Estimates for ideal, clean interfaces

Calculations on Ta2O5 (111) (B-type pentoxide type) with a Cu3Au (111) overlayer with ML-predicted r2SCAN+rVV10 (remark: this method failed a lab check: a work of adhesion's change between two substrates) yield a work of separation W_sep of 0.85 J/m².
Calculations on Im-3m Ta(100) on P2/c MgWO4(110) with ML-predicted r2SCAN+rVV10 (remark: this method failed a lab check: work of separation) yield a work of separation W_sep of 1.99 J/m².
Calculations on TiO (20-1) with a Ta2Si (101) overlayer with ML-predicted r2SCAN+rVV10 yield a work of separation W_sep of 2.69 J/m².
With ML-predicted r2SCAN+rVV10, we obtain for BaSb2O6 (10-11) with a PrHg (110) overlayer (remark: this method failed a lab check: work of separation) a work of separation W_sep of 2.59 J/m².